Al2S2Te (Cc), v_S center, growth conditions giving the lowest defect formation energy by ML-r2SCAN+rVV10 with HSE06 band edges (remark: further charges may be stable) => charge-state +2 formation energy (E_F at the VB maximum) -0.18 eV
KS4SiSm (P2_12_12_1), Si_S center, growth conditions giving the lowest defect formation energy by ML-r2SCAN+rVV10 with HSE06 band edges (remark: further charges may be stable) => charge-state +2 formation energy (E_F at the VB maximum) -0.36 eV
SO2 (sulfur dioxide) (Fdd2), Mn_S center, growth conditions giving the lowest defect formation energy by ML-r2SCAN with HSE06 band edges (remark: further charges may be stable) => charge-state +2 formation energy (E_F at the VB maximum) 0.01 eV
YNiSb (F-43m), Sb vacancy, in the growth that favours it most by ML-r2SCAN with HSE06 band edges (remark: further charges may be stable) => charge-state +2 formation energy (E_F at the VB maximum) 3.13 eV
In2S3 (indium sulfide) (I4_1/amd), substitutional vanadium on the In site, growth conditions giving the lowest defect formation energy by ML-r2SCAN with HSE06 band edges (remark: further charges may be stable) => charge-state +2 formation energy (E_F at the VB maximum) -0.75 eV
CuNaO3Zr (Cmcm), Na_Cu center, growth conditions giving the lowest defect formation energy by ML-r2SCAN with HSE06 band edges (remark: further charges may be stable) => charge-state +2 formation energy (E_F at the VB maximum) 1.38 eV
HgCd2TeS2 (Cmc21), Te on S's site, in the growth that favours it most by ML-r2SCAN+rVV10 with HSE06 band edges (remark: further charges may be stable) => charge-state +2 formation energy (E_F at the VB maximum) 0.59 eV
Be2GeP4Sn (I-4), v_Sn center, growth conditions giving the lowest defect formation energy by ML-r2SCAN with HSE06 band edges (remark: further charges may be stable) => charge-state +2 formation energy (E_F at the VB maximum) 1.92 eV
CaO8V2Zr (I-4m2), Li_Ca center, growth conditions giving the lowest defect formation energy by ML-r2SCAN with HSE06 band edges (remark: further charges may be stable) => charge-state +2 formation energy (E_F at the VB maximum) 1.03 eV
Al3BiTe3 (Cm), Te_i center, growth conditions giving the lowest defect formation energy by ML-r2SCAN+rVV10 with HSE06 band edges (remark: further charges may be stable) => charge-state +2 formation energy (E_F at the VB maximum) 1.83 eV
Cu2Te3Zr (C2/m), v_Te center, growth conditions giving the lowest defect formation energy by ML-r2SCAN with HSE06 band edges (remark: further charges may be stable) => charge-state +2 formation energy (E_F at the VB maximum) 2.33 eV
C2Ga2S3Te (C2), v_Te center, growth conditions giving the lowest defect formation energy by ML-r2SCAN with HSE06 band edges (remark: further charges may be stable) => charge-state +2 formation energy (E_F at the VB maximum) 1.08 eV
AsIO5 (Cc), interstitial I, in the growth that favours it most by ML-r2SCAN with HSE06 band edges (remark: further charges may be stable) => charge-state +2 formation energy (E_F at the VB maximum) -1.17 eV
Bi2ZnS4 (C2/m), Bi on Zn's site, in the growth that favours it most by ML-r2SCAN+rVV10 with HSE06 band edges (remark: further charges may be stable) => charge-state +2 formation energy (E_F at the VB maximum) -1.15 eV
Al5O12Sc3 (Ia-3d), v_Al center, growth conditions giving the lowest defect formation energy by ML-r2SCAN with HSE06 band edges (remark: further charges may be stable) => charge-state +2 formation energy (E_F at the VB maximum) 1.93 eV
SbAs3Se6 (P21/m), Er on Sb's site, in the growth that favours it most by ML-r2SCAN+rVV10 with HSE06 band edges (remark: further charges may be stable) => charge-state +2 formation energy (E_F at the VB maximum) 0.54 eV
Ca2CdSe3 (Fdd2), Cd_Se center, growth conditions giving the lowest defect formation energy by ML-r2SCAN+rVV10 with HSE06 band edges (remark: further charges may be stable) => charge-state +2 formation energy (E_F at the VB maximum) -0.84 eV
ZnAl2S4 (zinc thioaluminate) (I-4), substitutional vanadium on the Zn site, growth conditions giving the lowest defect formation energy by ML-r2SCAN with HSE06 band edges (remark: further charges may be stable) => charge-state +2 formation energy (E_F at the VB maximum) -1.38 eV
B4CaS7 (Pmn2_1), S_i center, growth conditions giving the lowest defect formation energy by ML-r2SCAN with HSE06 band edges (remark: further charges may be stable) => charge-state +2 formation energy (E_F at the VB maximum) 1.15 eV
GeIn2P4Zn (I-42m), v_P center, growth conditions giving the lowest defect formation energy by ML-r2SCAN with HSE06 band edges (remark: further charges may be stable) => charge-state +2 formation energy (E_F at the VB maximum) 1.48 eV
In2TiO5 (indium titanate) (Pnma), N_O center, growth conditions giving the lowest defect formation energy by ML-r2SCAN with HSE06 band edges (remark: further charges may be stable) => charge-state +2 formation energy (E_F at the VB maximum) -0.31 eV
double perovskite Ca2LaO6Ta, v_Ta center, growth conditions giving the lowest defect formation energy by ML-r2SCAN with HSE06 band edges (remark: further charges may be stable) => charge-state +2 formation energy (E_F at the VB maximum) 3.61 eV
F12Sb2Sr (P-1), O_F center, growth conditions giving the lowest defect formation energy by ML-r2SCAN+rVV10 with HSE06 band edges (remark: further charges may be stable) => charge-state +2 formation energy (E_F at the VB maximum) -0.89 eV
BaN2Si (Cmce), Fe_Si center, growth conditions giving the lowest defect formation energy by ML-r2SCAN with HSE06 band edges (remark: further charges may be stable) => charge-state +2 formation energy (E_F at the VB maximum) 0.00 eV
Cu2SSeTeZr (C2/m), v_S center, growth conditions giving the lowest defect formation energy by ML-r2SCAN+rVV10 with HSE06 band edges (remark: further charges may be stable) => charge-state +2 formation energy (E_F at the VB maximum) 2.25 eV
elpasolite Cl6Cs2ErNa, Er_i center, growth conditions giving the lowest defect formation energy by ML-r2SCAN+rVV10 with HSE06 band edges (remark: further charges may be stable) => charge-state +2 formation energy (E_F at the VB maximum) -5.31 eV
LaO2 (Pnma), v_O center, growth conditions giving the lowest defect formation energy by ML-r2SCAN with HSE06 band edges (remark: further charges may be stable) => charge-state +2 formation energy (E_F at the VB maximum) -0.65 eV
Ag3PS4 (silver thiophosphate) (Pmn2_1), C_S center, growth conditions giving the lowest defect formation energy by ML-r2SCAN with HSE06 band edges (remark: further charges may be stable) => charge-state +2 formation energy (E_F at the VB maximum) 3.68 eV
Bi2S2Te (R3m), N_S center, growth conditions giving the lowest defect formation energy by ML-r2SCAN+rVV10 with HSE06 band edges (remark: further charges may be stable) => charge-state +2 formation energy (E_F at the VB maximum) 2.86 eV
MgZnTe2 (Cm), Te vacancy, in the growth that favours it most by ML-r2SCAN+rVV10 with HSE06 band edges (remark: further charges may be stable) => charge-state +2 formation energy (E_F at the VB maximum) 0.30 eV
CaGeO5Zr (P-1), Cr_Ge center, growth conditions giving the lowest defect formation energy by ML-r2SCAN with HSE06 band edges (remark: further charges may be stable) => charge-state +2 formation energy (E_F at the VB maximum) -2.92 eV
CaHfSe6Y2 (R3), Y_Se center, growth conditions giving the lowest defect formation energy by ML-r2SCAN+rVV10 with HSE06 band edges (remark: further charges may be stable) => charge-state +2 formation energy (E_F at the VB maximum) 0.45 eV